According to ML-PBE0, V<sub>2</sub>Zn<sub>3</sub>WO<sub>11</sub> (P-1, no. 2) has a heat of formation of -2.11 eV/atom. According to ML-r2SCAN+rVV10, KAs<sub>4</sub>O<sub>6</sub>(N<sub>3</sub>) (P6/mmm, no. 191) has a bulk modulus B<sub>0</sub> of 33.2 GPa.